Surrogate-model predictions

SiC (space group F-43m), Hf substituting Si and migrating via a Si vacancy [0], 3C | ML-HSE06 | kinetic barrier to long-range diffusion: 5.65 eV
fluorite CaF2, Br occupying one F site and Na substituting for Ca side by side | surrogate HSE06 (remark: shallow levels aren't counted) | ε(+3/+2) − E_V: 0.62 eV
HfO2 (space group Pca21), interstitial Mn atoms, q = +2, polar orthorhombic | estimated r2SCAN | migration enthalpy: 2.7 eV
α-quartz SiO2, nearest-neighbor pair of a zinc atom occupying a silicon site and lithium at a silicon site | surrogate HSE06 | binding energy (positive if they attract) (between neutral defects): 3.36 eV
α-Al2O3, nearest-neighbor pair of an I_O substitution and Hf at an Al site | estimated HSE06 | fixed-charge binding energy for Hf_Al(-1) + I_O(-1) → Hf_Al–I_O(-2): 1.64 eV
rhombohedral LaAlO3, B_Al-P_Al pair | surrogate HSE06 (remark: shallow levels aren't counted) | thermodynamic +2/0 level above the valence band: 4.41 eV
Si (space group Fd-3m), Sb on the Si site paired with a Si vacancy carrying total charge 0, diamond-cubic | estimated HSE06 | energy barrier for diffusion (excluding formation): 1.27 eV
hexagonal La2O3 (space group P-3m1), Mg_La-Sr_La complex | ML-estimated HSE06 | binding energy (positive if they attract) (Mg_La(-1) + Sr_La(-1) → Mg_La–Sr_La(-2)): 0.03 eV
rutile SnO2, Ga_O-Li_i pair | ML-estimated HSE06 (remark: shallow levels aren't counted) | location of ε(+1/0) above the valence band edge: 1.97 eV
In2O3, interstitial W atom with charge +2, bixbyite | surrogate r2SCAN | migration barrier: 1.83 eV
β-Si3N4 (space group P63/m), Zn substituting for Si beside I at a N site | estimated HSE06 (remark: shallow levels aren't counted) | E(+1/0) − E_VBM: 0.71 eV
α-Ge, Bi on Ge's site next to H on Ge's site | ML-estimated HSE06 | binding energy (positive if they attract) (Fermi level at mid-gap): 1.24 eV